Compound; Space group; Theory; Cohesive energy of the solid [eV per atom]
MgBe2NbSi2Ge2; P4/mbm; ML-DFT (r2SCAN); 4.17